Estimated by a model fitted to DFT

Crystal; Symmetry; System; Functional; Remark; Result
wurtzite GaN; P6_3mc; complex of tellurium replacing nitrogen and a gallium interstitial (Te_N–Ga_i); estimated HSE06; shallow levels aren't counted; (2+/+) charge transition level above the VBM 3.03 eV
fcc Pt; Fm-3m; vacancy-assisted diffusion of substitutional boron on platinum sites; ML-predicted r2SCAN; -; migration barrier 0.81 eV
beta-Ga2O3; C2/m; complex of chlorine replacing oxygen and niobium replacing gallium (ClO–NbGa); estimated HSE06; -; complex binding energy (EF at midgap, positive if bound) -1 eV
monoclinic ZrO2; -; complex of arsenic replacing zirconium and the chlorine interstitial (As_Zr–Cl_i); surrogate HSE06; -; complex binding energy (neutral pair from neutral constituents, positive if bound) 0.87 eV